Formula	Space group	Functional	Shear modulus G [GPa]
CoSn2Ir4Os4Pt3Rh2	I4/mmm	ML-r2SCAN	138
LaAg2Au4	I4/mmm	ML-r2SCAN	25
Lu8Ta14NbN16	R3	ML-r2SCAN	144
SrAu2Si2	I4/mmm	ML-PBEsol	45